README: all listed values are machine-learned estimates of what the stated method would give and should not be cited as calculations or measurements. Some random noise has been added.

The estimated HSE06 functional places the binding energy of the added interstitial for an interstitial Li atom trapped by the dopant-decorated vacancy SnV in silicon (remark: all defects neutral) at 1.29 eV.
The estimated HSE06 result for the pair dissociation energy (energy needed to split the neutral pair into isolated neutral defects) of SiGe (F-43m) with Sc substituting for Ge sitting right next to one B atom in place of a host Si atom is 0.84 eV.
Within the estimated r2SCAN approximation, the interfacial work of separation for a film of Fe(110) on PtCoO2(11-20) (delafossite structure) with N at a coverage of 0.56 ML at the interface (remark: not checked against measurements) takes the value about 1.8 J/m2.
Estimated r2SCAN+rVV10 relaxed work of separation (cost per unit area of detaching the film, with the impurity on the more favourable face) for the interface between Li(110) and N-ended Ta2N(-12-11) (ε-Fe2N structure) containing an amount of Cl equivalent to 0.33 ML (remark: this method has passed no lab check, and failed one on pairs that react): 1.9 J/m2.
The pair binding energy (energy of the isolated neutral defects minus that of the neutral pair) that estimated HSE06 assigns to the P_S substitutional defect directly beside a single Zn adatom in monolayer WS2 is 2.4 eV.
Based on estimated HSE06, the binding energy (cost of moving the two defects far apart, all species neutral) for the first-neighbour pair formed by Mn substituting for Mo and an adsorbed Al atom in monolayer MoSe2 is estimated at 1.52 eV.
Method: estimated HSE06; property: trap binding energy (last interstitial only, all species neutral, positive if trapped); structure: the defect in Si made by adding one Al atom in an interstitial position to a vacancy whose nearest neighbours include two Se; value: 3.7 eV.
